Estimated by a model fitted to DFT

Task: estimate the ML-predicted r2SCAN+rVV10 result for MoC (10−10) covered by Ce (111) (remark: this method has passed no lab check, and failed one on pairs that react).
Answer: work of separation 4.36 J/m²

Q: What does ML-predicted r2SCAN+rVV10 give for TiS3 (001) [P2_1/m]/Ba2ZnAs2 (110) [Ibam]?
A: The work of separation is 0.59 J/m².

Task: estimate the ML-predicted r2SCAN+rVV10 result for NaHF2 (01-12) [R-3m]/RbTbSe2 (10-11) [R-3m].
Answer: work of separation 0.36 J/m²

Task: estimate the ML-predicted r2SCAN+rVV10 result for Cu (111) [Fm-3m]/CuI (0001)B [P6_3mc] (remark: this method failed a lab check: work of separation).
Answer: work of separation 0.94 J/m²

Task: estimate the ML-predicted r2SCAN+rVV10 result for Bi2Ru2O7 (111) [Fd-3m]/WTe2 (001) [Pmn2_1].
Answer: work of separation 0.69 J/m²

Q: What does ML-predicted r2SCAN+rVV10 give for Pm-3m RuAl(110) on Pm-3m LuPd(111)?
A: The work of separation is 3.37 J/m².

Task: estimate the ML-predicted r2SCAN+rVV10 result for IrO2 (100) covered by Cu (001) (remark: this method has passed no lab check, and failed one on pairs that react).
Answer: work of separation 2.64 J/m²

Q: What does ML-predicted r2SCAN+rVV10 give for V2AlC (0001) [P6_3/mmc]/Nb3Pt (111) [Pm-3n]?
A: The work of separation is 4.63 J/m².

Task: estimate the ML-predicted r2SCAN+rVV10 result for ZrSi2 (010) [Cmcm]/Ir3Si (001) [I4/mcm].
Answer: work of separation 6.08 J/m²

Task: estimate the ML-predicted r2SCAN+rVV10 result for W5Si3 (101) [I4/mcm]/SrCaSn (100) [Pnma] (remark: this method failed a lab check: work of separation).
Answer: work of separation 1.96 J/m²

Q: What does ML-predicted r2SCAN+rVV10 give for I41md NbP(001) on Pm-3m LaPd3(100)?
A: The work of separation is 4.05 J/m².

Q: What does ML-predicted r2SCAN+rVV10 give for Ag2O (100) [Pn-3m]/Ge (111) [Fd-3m]?
A: The work of separation is 2.26 J/m².

Task: estimate the ML-predicted r2SCAN+rVV10 result for Fm-3m Cu(100) on P21/m ZrSe3(001) (remark: this method failed a lab check: work of separation).
Answer: work of separation 1.28 J/m²

Task: estimate the ML-predicted r2SCAN+rVV10 result for YSe (100) [Fm-3m]/Rb2O (100) [Fm-3m] (remark: this method failed a lab check: work of separation).
Answer: work of separation 0.23 J/m²

Task: estimate the ML-predicted r2SCAN+rVV10 result for P4/nmm InBi(001) on Cmcm NiB(111).
Answer: work of separation 0.8 J/m²

Q: What does ML-predicted r2SCAN+rVV10 give for BaTe (100) [Fm-3m]/CdS (11-20) [P6_3mc]?
A: The work of separation is 0.82 J/m².

Task: estimate the ML-predicted r2SCAN+rVV10 result for Pd4S (001) [P-42_1c]/AgTcO4 (001) [I4_1/a] (remark: this method failed a lab check: work of separation).
Answer: work of separation 1.31 J/m²

Task: estimate the ML-predicted r2SCAN+rVV10 result for Ti2AlN (0001) [P6_3/mmc]/YPd3 (111) [Pm-3m].
Answer: work of separation 4.48 J/m²

Q: What does ML-predicted r2SCAN+rVV10 give for HfIr3 (100) [Pm-3m]/LiZnP (110) [F-43m] (remark: this method failed a lab check: work of separation)?
A: The work of separation is 3.75 J/m².

Q: What does ML-predicted r2SCAN+rVV10 give for Sn (110) [I4_1/amd]/InF3 (10-14) [R-3c] (remark: this method failed a lab check: work of separation)?
A: The work of separation is 1.01 J/m².

Q: What does ML-predicted r2SCAN+rVV10 give for CuAu (101) [P4/mmm]/GaO2H (100) [Pnma] (remark: this method failed a lab check: work of separation)?
A: The work of separation is 0.95 J/m².

Task: estimate the ML-predicted r2SCAN+rVV10 result for CsCl (110) [Pm-3m]/ScAlN2 (110) [Pmc2_1] [wurtzite (10-10)].
Answer: work of separation 0.63 J/m²

Task: estimate the ML-predicted r2SCAN+rVV10 result for ScB12 (111) [Fm-3m]/RuO2 (101) [P4_2/mnm].
Answer: work of separation 3.87 J/m²

Task: estimate the ML-predicted r2SCAN+rVV10 result for Fm-3m Yb(100) on R-3 SbI3(10-11) (remark: this method failed a lab check: work of separation).
Answer: work of separation 1.75 J/m²

Q: What does ML-predicted r2SCAN+rVV10 give for YZn (100) [Pm-3m]/Ta3AlC2 (0001) [P6_3/mmc]?
A: The work of separation is 3.67 J/m².

Q: What does ML-predicted r2SCAN+rVV10 give for Nb5Se4 (110) [I4/m]/Na2HgO2 (110) [I4/mmm] (remark: this method failed a lab check: work of separation)?
A: The work of separation is 1.05 J/m².

Task: estimate the ML-predicted r2SCAN+rVV10 result for P42/mnm MoO2(101) on P-421c Pd4S(100).
Answer: work of separation 2.35 J/m²

Task: estimate the ML-predicted r2SCAN+rVV10 result for PdTe (0001) [P6_3/mmc]/Sn (110) [I4_1/amd].
Answer: work of separation 1.98 J/m²

Task: estimate the ML-predicted r2SCAN+rVV10 result for Fd-3m LaPt2(110) on Fd-3m La2Hf2O7(110) (remark: this method failed a lab check: work of separation).
Answer: work of separation 1.22 J/m²

Q: What does ML-predicted r2SCAN+rVV10 give for P-3m1 Ta2C(0001) on Cmc21 Si2N2O(110) (remark: this method failed a lab check: work of separation)?
A: The work of separation is 2.81 J/m².

Q: What does ML-predicted r2SCAN+rVV10 give for Hf5Ge3 (10-10) [P6_3/mcm]/SrTiO3 (110) [Pm-3m] (remark: this method failed a lab check: work of separation)?
A: The work of separation is 2.71 J/m².

Task: estimate the ML-predicted r2SCAN+rVV10 result for SrS (100) [Fm-3m]/Ca4Al6O13 (100) [I-43m].
Answer: work of separation 1.01 J/m²